Compound & Space group & Case & Theory & Result \\
\hline
potassium selenate & P2$_1$/c, monoclinic & (100) facet & ML-r2SCAN+rVV10 & ionization energy 5.76 eV \\
AlV$_6$In$_2$Cu$_7$O$_{18}$ & P1, triclinic & - & ML-r2SCAN+U & bulk modulus 142 GPa \\